Formula & Method & Remark & Threshold shift [V] \\
\hline
a-SiO2/a-HfO2 interface with Li–V oxide interlayer (cation ratio 75:25) & ML-DFT (r2SCAN) & a learned potential made the glass; this method failed a lab check; the HfO2 is largely crystalline & -0.825 \\
a-SiO2/a-HfO2 interface with Gd–Mg oxide interlayer (cation ratio 50:50) & ML-DFT (r2SCAN) & a learned potential made the glass; this method failed a lab check; the HfO2 is largely crystalline & -0.408 \\
a-SiO2/a-HfO2 interface with Sr–Tm oxide interlayer (cation ratio 75:25) & ML-DFT (r2SCAN) & a learned potential made the glass; this method failed a lab check; the HfO2 is largely crystalline & -0.974 \\
amorphous SiO2/HfO2 with an oxide layer of 75% In and 25% Cs & ML-DFT (r2SCAN) & a learned potential made the glass; this method failed a lab check; the HfO2 is largely crystalline & -0.736 \\
a-SiO2/a-HfO2 interface with La–Ti oxide interlayer (cation ratio 50:50) & ML-DFT (r2SCAN) & a learned potential made the glass; this method failed a lab check; the HfO2 is largely crystalline & -0.355 \\
a-SiO2/BiO_x/a-HfO2 (10.9×10¹⁴ Bi atoms/cm² in the interlayer) & ML-DFT (r2SCAN) & a learned potential made the glass; this method failed a lab check; the HfO2 is largely crystalline & -0.719 \\
a-SiO2/a-HfO2 interface with Yb–Ga oxide interlayer (cation ratio 75:25) & ML-DFT (r2SCAN) & a learned potential made the glass; this method failed a lab check; the HfO2 is largely crystalline & -0.182 \\
a-SiO2/a-HfO2 interface with Rb–Nd oxide interlayer (cation ratio 50:50) & ML-DFT (r2SCAN) & a learned potential made the glass; this method failed a lab check; the HfO2 is largely crystalline & -1.307 \\
a-SiO2/a-HfO2 interface with Sm–Y oxide interlayer (cation ratio 75:25) & ML-DFT (r2SCAN) & a learned potential made the glass; this method failed a lab check; the HfO2 is largely crystalline & -0.477 \\
a-SiO2/a-HfO2 interface with Sm–Sn oxide interlayer (cation ratio 50:50) & ML-DFT (r2SCAN) & a learned potential made the glass; this method failed a lab check; the HfO2 is largely crystalline & -0.259 \\
a-SiO2/a-HfO2 interface with Nb–V oxide interlayer (cation ratio 50:50) & ML-DFT (r2SCAN) & a learned potential made the glass; this method failed a lab check; the HfO2 is largely crystalline & -0.267 \\
a-SiO2/a-HfO2 interface with Be–Ho oxide interlayer (cation ratio 50:50, total cation dose 10.9×10¹⁴ cm⁻²) & ML-DFT (r2SCAN) & a learned potential made the glass; this method failed a lab check; the HfO2 is largely crystalline & -0.183 \\